{"compound": "Na2ZnB6O11", "space_group": "#15", "system": "neutral oxygen vacancy (V_O), oxygen-rich environment", "method": "ML-hybrid DFT (HSE06)", "formation energy [eV]": 5.55}